These notes report only estimates from a machine-learned model of what the named methods would give, not calculations or measurements. Some random noise has been added.

ML-predicted r²SCAN predicts the interface segregation energy (referenced to the dopant inside the semiconductor, negative if the best interface site attracts it) for a single vanadium interstitial at the interface of Rh2Si on Si(111) (remark: an idealized interface) to be -2.6 eV.
The short answer is that the ML-predicted r²SCAN work of separation for the NiAl(110)/LaAlO3(10-10) junction incorporating N at a dose of 2.9e14 cm^-2 (remark: not checked against measurements) is 1.0 J m⁻².
The ML-predicted HSE data give the binding energy (positive if they attract) (between neutral defects) for Al on Ga's site next to interstitial Na in zinc-blende GaAs (F-43m) as 0.24 eV.
Based on ML-predicted HSE, the Eb (positive if bound) for neutral pair from neutral constituents for the As–Zn complex (AsO–ZnSi) in sinoite (disilicon dinitride oxide) is estimated at 2.6 eV.
Checked the ML-predicted HSE full dissociation energy (cost of separating the cluster into a vacancy and individual dopants, all neutral) for the vacancy-dopant cluster S3BiV in germanium and got 8.24 eV.
The ML-predicted r²SCAN prediction for the interfacial segregation energy (energy at the preferred interface site, taking the semiconductor interior as zero) of Co at an interstitial site at the buried interface of BaGe-covered Si(001) (remark: an idealized interface) is -1.02 eV.
Estimated neutral binding energy (referenced to the two isolated neutral defects, positive if pairing is favoured) for the Li adatom and one Nb atom adsorbed on the sheet on neighbouring sites in single-layer WSe2 (ML-predicted HSE): 2.2 eV.
Property: film-substrate work of separation (including relaxation, with the impurity remaining on the surface where it is more stable); system: the TiN(001)/Zr-terminated ZrB2(0001) junction incorporating 6.7 Cl atoms per square nanometre (remark: not checked against measurements); ML-predicted r²SCAN value: 0.1 J m⁻².
ML-predicted HSE predicts the pairing energy (neutral pair from neutral constituents, positive if bound) for Cr on B's site next to Sn on B's site in BN (F-43m) to be 0.0 eV.
The ML-predicted r²SCAN interfacial dopant segregation energy for the W interstitial at the Si(001) face beneath a layer of a-Al2Ti2O7 (remark: an idealized interface; a learned potential made the glass) is about 0.1 eV.
The segregation energy per dopant atom that ML-predicted r²SCAN assigns to Se occupying one Ge site at an interface site in the V3Ge/Ge(110) stack (remark: an idealized interface) is -2.6 eV.
Turning to Se on the Si sublattice in the interfacial region of Mo3P/Si(111) (remark: an idealized interface), the ML-predicted r²SCAN segregation energy (final minus initial energy as the dopant leaves the semiconductor interior for the best interface site) amounts to -2.17 eV.
